Please note that all values here are machine-learned estimates of the indicated method's results, not actual calculations or measurements. Some random noise has been added.

For a single Hf interstitial where amorphous Ga2O3 meets Si3Ge(001) (remark: an idealized interface; a learned potential made the glass), the ML-r2SCAN interfacial segregation energy is -4.7 eV.
Question: For O at an interstitial site placed at the Lu3Si5 (AlB2 type with ordered vacancies)-on-Ge(110) interface (remark: an idealized interface), what is the interface segregation energy in ML-r2SCAN? Answer: -4.23 eV.
As for Mg at a site normally held by Si at the Ti3Pt5/Si(110) interface (remark: an idealized interface), the energy of segregation (dopant at the optimal interface site minus dopant in the semiconductor) with ML-r2SCAN comes out at -3.7 eV.
This section concerns Bi at a site normally held by Si sitting between the Sc5Si3 film and the SiGe(001) surface (remark: an idealized interface), whose segregation energy in ML-r2SCAN is -1.0 eV.
Applied to interstitial N at the junction of Hf2Si (CuAl2 type) and SiGe(001) (remark: an idealized interface), ML-r2SCAN gives the dopant segregation energy (positive if the dopant prefers the semiconductor interior to every interface site) as -2.9 eV.
The ML-r2SCAN prediction for the interfacial segregation energy of one C atom in an interstitial position at the interface of PdGa (relaxed from COD 8103055) on Si(110) (remark: an idealized interface) is -2.4 eV.
For the segregation energy (energy change on moving the dopant from inside the semiconductor to its most stable interface site) of substitutional S at the junction of amorphous Ti0.8Si0.2O2 and SiGe(001) (remark: an idealized interface; a learned potential made the glass), ML-r2SCAN yields -1.45 eV.
In this work, the segregation energy (best interface site versus semiconductor bulk, negative values favour pile-up) for an interstitial Mo atom placed at the amorphous Mg0.8Al0.2O1.1-on-Si(001) interface (remark: an idealized interface; a learned potential made the glass) at the ML-r2SCAN level is about 0.3 eV.
For a single Bi atom replacing Si at the buried interface of NbCr2-covered Si(001) (remark: an idealized interface), we find the ML-r2SCAN dopant segregation energy (positive if the dopant prefers the semiconductor interior to every interface site) to be -2.1 eV.
The short answer is that the ML-r2SCAN segregation energy (energy change on moving the dopant from inside the semiconductor to its most stable interface site) for B at an interstitial site at the interface of Er3Si5 (AlB2 type with ordered vacancies) on Si(110) (remark: an idealized interface) is -4.8 eV.
